Please note that all values here are machine-learned estimates of the indicated method's results, not actual calculations or measurements. Some random noise has been added.

Entry for an overlayer of NiAl(110) on VB(101) with a sheet density of 1.5e14 O atoms per cm² at the buried interface (remark: this method has passed no lab check, and failed one on pairs that react): surrogate r²SCAN+rVV10 relaxed work of separation (impurity left on the energetically preferred surface) = 3.0 J/m2.
Method: surrogate r²SCAN; property: segregation energy; structure: one Zn atom in an interstitial position at the boundary between SiGe(100) and a film of EuSi2 (remark: an idealized interface); value: about -2.1 eV.
For the P–La complex (P_Si–La_Ge) in zinc-blende Si₀.₅Ge₀.₅ (#216, alloy with ordered site occupancy), we find the surrogate HSE06 binding energy (positive if they attract) (between neutral defects) to be 2.1 eV.
Question: For a single Ta interstitial sitting between the PdCoO2 film and the Si(111) surface (remark: an idealized interface), what is the dopant segregation energy in surrogate r²SCAN? Answer: -2.0 eV.
